Sr₂BiZnO₅ in No. 36 by ML-r²SCAN -> bulk modulus B 90 GPa
Mn₂OsTi₃(PO₄)₆ in No. 146 by ML-r2SCAN+U -> bulk modulus B 138 GPa